A fitted model's guesses (not first-principles results).

Calculations on the (001) surface of SrTi2SnO6 (I4mm) (from the bulk band edges) with ML-HSE06 yield an ionisation energy of 5.07 eV.